Estimates, from a fitted model

- SrNi4Ge12: ML-estimated Debye temperature ~ 301 K